Output of a DFT surrogate for possibly hypothetical materials (not first-principles results)

crystal  space group  system  theory  result
TiCr₃Ge₈  P4/mmm, tetragonal  (111) slab  ML-r2SCAN  E_vac − EF 4.34 eV
RbAlTi₂N₄  Pnnm, orthorhombic  -  ML-r2SCAN+rVV10  effective mass of electrons 0.80 m0